Machine-learning estimates for possibly hypothetical materials (not first-principles results).

Hf2Mo2B3 (space group C2/m) by ML-r2SCAN -> states at the Fermi level 0.333 per eV per atom
MgIn12Ag8Sb2Au2 (space group Fm-3m) by ML-r2SCAN -> states at the Fermi level 0.338 per eV per atom
Ca2La14Zn3Cu7Au22 (space group Amm2) by ML-r2SCAN -> states at the Fermi level 0.563 per eV per atom
Lu5Ge3C (space group P6_3/mcm) by ML-r2SCAN -> states at the Fermi level 0.626 per eV per atom
YSn2 (space group P-3m1) by ML-r2SCAN -> states at the Fermi level 0.432 per eV per atom
Y4BeN3 (space group R3c) by ML-r2SCAN -> states at the Fermi level 0.292 per eV per atom
Cu2HgScTeS3 (space group Cm) by ML-r2SCAN -> states at the Fermi level 0.434 per eV per atom
CaTaIr2In (space group I-4m2) by ML-r2SCAN -> states at the Fermi level 0.654 per eV per atom
Sr10HgBi2As4 (space group Cmcm) by ML-r²SCAN+rVV10 -> states at the Fermi level 0.076 per eV per atom
ZrNi4Al8 (space group I4/mmm) by ML-r2SCAN -> states at the Fermi level 0.378 per eV per atom
LaPd5Ga2 (space group I4/mmm) by ML-r2SCAN -> states at the Fermi level 0.272 per eV per atom
MgCu23Al8 (space group Fm-3m) by ML-r2SCAN -> states at the Fermi level 0.270 per eV per atom